Q: What does ML-r²SCAN give for RhMgNaO₄ [Imma]?
A: The average electron effective mass is 6.8 m₀.

Task: estimate the ML-r²SCAN result for PbVS3 [Cmc21].
Answer: average electron effective mass 3.9 m₀

Task: estimate the ML-r²SCAN+rVV10 result for TbTlS₂ [R3̄m].
Answer: average electron effective mass 0.91 m₀

Q: What does ML-r²SCAN+rVV10 give for ZrTlS₃ [R3̄]?
A: The average electron effective mass is 0.96 m₀.

Q: What does ML-r²SCAN give for Tl₂Mn₂CsFrO₆ [P4/nmm]?
A: The average electron effective mass is 0.61 m₀.

Q: What does ML-r²SCAN+U give for NiCuCa₂P₈O₂₄ [C2/c]?
A: The average electron effective mass is 35 m₀.

Q: What does ML-r²SCAN give for Sr2HfZn4Si3O14 [P-1]?
A: The average electron effective mass is 0.45 m₀.

Task: estimate the ML-r²SCAN+rVV10 result for TlGeCl₃ [P2₁/m].
Answer: average electron effective mass 0.82 m₀